Output of a DFT surrogate for possibly hypothetical materials (not calculations).

Calculations on Ba3CaCoNi2Sb2O13 [P-3m1] with ML-r2SCAN+U yield a predicted band gap of 0.60 eV.